Estimates from a network trained on simulations for possibly hypothetical materials:

The gallium self-interstitial ($\mathrm{Ga_{i}}$) in ordered In$_{0.5}$Ga$_{1.5}$S$_{3}$ (P$\bar{1}$) was studied in an ML model of the study of a defect (r2SCAN, against HSE06's band edges) (remark: further charges may be stable), where its defect formation energy at mid-gap under the most favorable growth conditions equals 1.09 eV.